Machine-learning estimates, not calculations

Within ML-estimated r²SCAN+rVV10, HfSiS(001)/Ni2B(110) is found to have an ideal work of separation of 2.1 J m⁻².

Within ML-estimated r²SCAN+rVV10, Pm-3m CsCl(110) on P-421m BaS3(001) is found to have an ideal work of separation of 0.2 J m⁻².

Fm-3m Rh(110) on F-43m GaSb(110) was studied in ML-estimated r²SCAN+rVV10 (remark: this method failed a lab check: work of separation), where its ideal work of separation equals 3 J m⁻².

P63/mmc Zr2InN(0001) on Fm-3m Rb2S(111) was studied in ML-estimated r²SCAN+rVV10 (remark: this method failed a lab check: work of separation), where its ideal work of separation equals 0.4 J m⁻².

Within ML-estimated r²SCAN+rVV10, V8N(100)/Al(100) is found to have an ideal work of separation of 4.2 J m⁻².

Within ML-estimated r²SCAN+rVV10, Nb2B3(010)/LaBr3(10-10) (remark: this method failed a lab check: work of separation) is found to have an ideal work of separation of 0.7 J m⁻².

NbPd3(112)/ScRh3(111) was studied in ML-estimated r²SCAN+rVV10, where its ideal work of separation equals 4.6 J m⁻².

Ag3Sn(001)/FeNi3(100) was studied in ML-estimated r²SCAN+rVV10, where its ideal work of separation equals 2.9 J m⁻².

Fm-3m Cu(110) on R-3m CuInO2(01-12) was studied in ML-estimated r²SCAN+rVV10 (remark: this method failed a lab check: work of separation), where its ideal work of separation equals 1.5 J m⁻².

P63/mmc Ti3SiC2(0001) on Pm-3m SrMg(111) was studied in ML-estimated r²SCAN+rVV10, where its ideal work of separation equals 2.3 J m⁻².

Within ML-estimated r²SCAN+rVV10, BaZrO3(110)/InTaO4(110) is found to have an ideal work of separation of 1.9 J m⁻².

P63/mmc Zr3Al3C5(0001) on P-6m2 ZrTe(10-11) was studied in ML-estimated r²SCAN+rVV10, where its ideal work of separation equals 2.1 J m⁻².

GdVO4(110)/Sr4As2O(001) was studied in ML-estimated r²SCAN+rVV10, where its ideal work of separation equals 0.8 J m⁻².

LaSeF(10-10)/MoO3(100) was studied in ML-estimated r²SCAN+rVV10, where its ideal work of separation equals 0.4 J m⁻².

NaHF2(01-12)/Ca2SiO4(110) was studied in ML-estimated r²SCAN+rVV10, where its ideal work of separation equals 0.7 J m⁻².

Within ML-estimated r²SCAN+rVV10, ZrW2(111)/CdTe(111)B (remark: this method failed a lab check: work of separation) is found to have an ideal work of separation of 2.6 J m⁻².